Machine-learning estimates, not calculations

Task: estimate the estimated hybrid DFT (HSE06) result for Al on Hf's site next to Te on O's site in monoclinic HfO2 [P21/c] (remark: shallow levels aren't counted).
Answer: transition level above valence band (+3/+1) 1.86 eV